Machine-learning estimates, not calculations

According to surrogate r2SCAN+rVV10, a film of Ca(111) on RhSi(001) (remark: this method has passed no lab check, and failed one on pairs that react) has a work of separation of 2.57 J/m².
At the surrogate r2SCAN+rVV10 level, P4/mbm Ta3B2(100) on Fm-3m CeO2(110) (remark: this method failed a lab check: work of separation) shows a work of separation of 2.71 J/m².